{"compound": "LaYb2Ni12B8", "space_group": "Cmc21", "method": "ML-r2SCAN", "estimated electronic band gap [eV]": 0.00}
{"compound": "CsOH", "space_group": "Pnma", "system": "neutral O vacancy, O-rich", "method": "ML-r2SCAN+U", "formation energy [eV]": 4.16}